Ca2GaLaN(110) surface (space group P4/mmm, tetragonal) | ML-r2SCAN | WF: 2.3 eV